Machine-learning estimates, not calculations

{"formula": "Pm-3m PbTiO3(110) on Pa-3 PtP2(100)", "xc": "ML-r2SCAN+rVV10", "interfacial work of separation [J m⁻²]": 1.26}